Estimates, from a fitted model

# ML-estimated highest optical phonon frequency [cm⁻¹]; ML-estimated shear modulus [gigapascals]
CdTe$_{2}$Br 180, 10.6
B$_{4}$H$_{16}$Se$_{11}$N$_{2}$ 3000, 6.2
HfSn0.92S0.06Se0.94 240, 60
CoRbC$_{2}$ 1700, 17.6
Ti17Ge31 310, 87
Cl3O6Rh 1000, 12.9
DyAs$_{2}$Au (P4/nmm, #129) 200, 38.2
W$_{2}$Y$_{2}$O$_{9}$ 900, 59
Pnma NdAlBr3 350, 9.3
SmNa$_{3}$B$_{2}$O$_{6}$ 1300, 33.4
WCs$_{2}$O$_{4}$ 910, 8.9
Zn$_{0.88}$Sr$_{0.12}$O 600, 37.9
Ho$_{1.9}$Pr$_{0.1}$Sn$_{2}$O$_{7}$ 750, 96
Ce$_{0.91}$Os$_{0.32}$Fe$_{3.68}$Sb$_{11.97}$ 260, 59
NiEu$_{2}$SrO$_{5}$ 630, 61
Ni$_{3}$Na$_{2}$P$_{2}$H$_{2}$O$_{10}$ 2000, 46.8
Cd2Cl2S7 470, 11.6
TbRbK$_{2}$P$_{2}$O$_{8}$ 1100, 29.2
Si$_{3}$N$_{2}$Sc 700, 90
Ti$_{0.965}$Al$_{0.0103}$Ga$_{0.0307}$H$_{0.017}$S$_{2}$ 450, 26.9
Sr5FeHg6N8 680, 30.9
Na$_{2}$CoW$_{2}$O$_{8}$ 920, 40.4
MgCr$_{1.79}$Rh$_{0.21}$O$_{4}$ 680, 74
AlK$_{3}$P$_{2}$O$_{8}$ 1200, 27.2
BiSmO$_{3}$ 600, 41.1
Ba$_{1.95}$Mn$_{0.05}$Fe$_{0.97}$Te$_{0.89}$O$_{6}$ 740, 72
CoO$_{3}$H$_{3}$ 3300, 42.5
Sn$_{0.9}$Si$_{0.1}$PSe$_{3}$ 530, 11.9
WZn2 280, 86
KInO2 480, 53
Sr2Ti2ZnO7 780, 70
Ga$_{2}$K$_{3}$As$_{3}$ 260, 12.7